B2Ni8YZr in P6/mmm; ML-r2SCAN meta-GGA; E_coh per atom 5.40 eV atom⁻¹
As2Ba2O8Pd in C2/m; ML-r2SCAN meta-GGA; E_coh per atom 4.82 eV atom⁻¹
MnOsGa2 in P4/mmm; ML-r2SCAN meta-GGA; E_coh per atom 4.39 eV atom⁻¹
Cl4H10MnN2S10 in Fdd2; ML-r2SCAN+rVV10; E_coh per atom 3.13 eV atom⁻¹
C15H9I3In2O4S in P-1; ML-r2SCAN+rVV10; E_coh per atom 5.00 eV atom⁻¹
Cd3S4Zn in Pmn21; ML-r2SCAN+rVV10; E_coh per atom 3.06 eV atom⁻¹
BiGeTa5W17 in I4mm; ML-r2SCAN meta-GGA; E_coh per atom 7.59 eV atom⁻¹
O4Zn2Zr in I41/a; ML-r2SCAN meta-GGA; E_coh per atom 5.31 eV atom⁻¹
Al3Au9In2Nb4Sn in P4/mmm; ML-r2SCAN meta-GGA; E_coh per atom 4.21 eV atom⁻¹
Sr2YReO6 in Fm-3m; ML-r2SCAN meta-GGA; E_coh per atom 6.13 eV atom⁻¹
LaPd2Sr in Amm2; ML-r2SCAN meta-GGA; E_coh per atom 4.20 eV atom⁻¹
Sc6Cu7Bi5TeO7 in Pmm2; ML-r2SCAN+rVV10; E_coh per atom 5.17 eV atom⁻¹
BBe2OW in Pmm2; ML-r2SCAN meta-GGA; E_coh per atom 5.93 eV atom⁻¹
Cu6HfO23V6 in Pmc21; ML-r2SCAN+rVV10; E_coh per atom 5.55 eV atom⁻¹
Sc3PdZn8 in R3m; ML-r2SCAN meta-GGA; E_coh per atom 2.69 eV atom⁻¹
AuBCeMg2Ni2 in P1; ML-r2SCAN meta-GGA; E_coh per atom 4.15 eV atom⁻¹
PtS4Si in P-3m1; ML-r2SCAN+rVV10; E_coh per atom 4.42 eV atom⁻¹
Mg2ZnWN4 in Pmn21; ML-r2SCAN+rVV10; E_coh per atom 4.97 eV atom⁻¹
Br3I6Rb3Rh2 in P-3m1; ML-r2SCAN+rVV10; E_coh per atom 2.91 eV atom⁻¹
B2Ru2Sr in I4/mmm; ML-r2SCAN meta-GGA; E_coh per atom 5.71 eV atom⁻¹
AlBaN7O2Si5 in P1; ML-r2SCAN meta-GGA; E_coh per atom 6.05 eV atom⁻¹
Ni15ScZn4 in P4/mmm; ML-r2SCAN meta-GGA; E_coh per atom 4.16 eV atom⁻¹
AgAuCoCu in P1; ML-r2SCAN meta-GGA; E_coh per atom 3.62 eV atom⁻¹
OsBr6Cl2 in P21/c; ML-r2SCAN+rVV10; E_coh per atom 2.50 eV atom⁻¹
BaNb3O8 in Cm; ML-r2SCAN meta-GGA; E_coh per atom 6.62 eV atom⁻¹
As4CsNaSeSi3 in Pca21; ML-r2SCAN meta-GGA; E_coh per atom 3.45 eV atom⁻¹
In2NaRbTe4 in Cmc21; ML-r2SCAN+rVV10; E_coh per atom 2.92 eV atom⁻¹
Li3NpSn2S6 in C2/m; ML-r2SCAN meta-GGA; E_coh per atom 3.95 eV atom⁻¹
Ga5Ni3RhY5 in R-3m; ML-r2SCAN meta-GGA; E_coh per atom 4.56 eV atom⁻¹
F3H12PSi18Te3 in P-1; ML-r2SCAN+rVV10; E_coh per atom 3.77 eV atom⁻¹
AlCu8Mo6Pr9Sc12 in R-3m; ML-r2SCAN meta-GGA; E_coh per atom 4.35 eV atom⁻¹
Sc5PdSe4 in C2/m; ML-r2SCAN meta-GGA; E_coh per atom 5.02 eV atom⁻¹